Estimates, from a fitted model

For each compound: ML-estimated band gap energy [electron volts]; ML-estimated temperature of fusion [K]; ML-estimated enthalpy of formation ΔH_f [eV atom⁻¹]; ML-estimated bulk modulus [GPa]
YbBi₁.₀₂Y₀.₉₈BrO₄: 2.5, 1691, -2.8, 80
KTa0.1V0.9O3: 3.0, 928, -2.5, 30
Cu6PHS5: 2.1, 1014, -0.25, 61
AlSnAsSe: 1.0, 1129, -0.54, 36
dysprosium lithium telluride (DyLiTe₂): 1.8, 1585, -1.5, 34
AgNa₃O₅Re₃Te₃: 0.63, 1277, -1.1, 65
CuAgAsO4: 2.2, 1018, -1.0, 64
La₃In₀.₉₇Ga₀.₀₃Ge₀.₅S₇: 2.6, 1561, -1.9, 59
Hg0.07Zn0.93Te: 1.9, 1396, -0.56, 49
platinum holmium sulfide (PtHo₂S₄): 1.2, 1848, -1.7, 90
copper zinc oxide (Cu₁.₈Zn₀.₂O): 2.1, 1372, -0.65, 110
FeTeSO (P4/nmm): 1.3, 959, -0.69, 38
Nb₂SiPdS₄O₄: 1.7, 1357, -1.7, 48
NbBrCl₈O: 2.2, 328, -0.9, 9
Na4Hg(SnTe3)2: 1.0, 799, -0.62, 20
Sr₂AsSbO₆: 3.5, 1360, -2.4, 62
Zr0.39Ta1.61N3.03O0.12: 1.6, 2309, -1.3, 270
Ba0.6Hg1.4YInTe5: 1.0, 1132, -0.9, 30
barium magnesium antimonide (Ba₂MgSb₂): 1.0, 1434, -1.1, 31
TlAl₀.₀₂In₀.₉₈SiS₄: 2.7, 1014, -0.77, 24
Cs₂AgBiBr₅.₈I₀.₂: 2.2, 814, -1.2, 23
Ba₂BiSbS₅: 1.6, 1266, -1.3, 37
Na₂Pd(IO₃)₆: 2.0, 654, -0.58, 31
NiPdO3: 1.5, 1446, -0.8, 180